Crystal  Space group  Functional  me* [m_e]
PuK2Br6  Fm-3m  ML-r²SCAN+rVV10  6.8
Na3SbSe4  Pbcm  ML-r²SCAN  0.65
P5H5SeN2O  P-1  ML-r²SCAN+rVV10  1.53
Bi5Tb3S12  P21/m  ML-r²SCAN  0.75
CsCuNpS3  Cmcm  ML-r²SCAN+rVV10  3.5
Ga2CdTeSe3  P1  ML-r²SCAN+rVV10  0.164
CuThBa2CsF12  Cc  ML-r²SCAN  26.8
PtLa2SrO6  P21/c  ML-r²SCAN  2.43
ZnN2H14B2  Pnc2  ML-r²SCAN+rVV10  0.92
HgIn2Cd4Te2Se6  P-1  ML-r²SCAN, without spin-orbit coupling, over all directions  0.106
RbLiRhI6  P312  ML-r²SCAN+U+rVV10  3.9
MgTl2FeAs2S8  P21  ML-r²SCAN  3.1
LiCs2PO4  Cmc21  ML-r²SCAN  0.45
Cs5GeAs3  Pnma  ML-r²SCAN+rVV10  1.86
H10C11Br2N6Cl2  P-1  ML-r²SCAN+rVV10  5.8
AgRbCsP  P21/m  ML-r²SCAN+rVV10  0.39
AlLuYLaO6  C2/m  ML-r²SCAN  1.63
CsGeSe3  P-1  ML-r²SCAN+rVV10  0.77
Y2OSe2  Ibam  ML-r²SCAN  0.43
ScZnLiF6  P42nm  ML-r²SCAN+U  4.1
ZnSnH4  P-1  ML-r²SCAN  0.42
La2CdSe3S  P-1  ML-r²SCAN+rVV10  0.76
Si11H11IN4O  P-1  ML-r²SCAN+rVV10  2.58
In6Te2IrO15  P42nm  ML-r²SCAN+U  5.2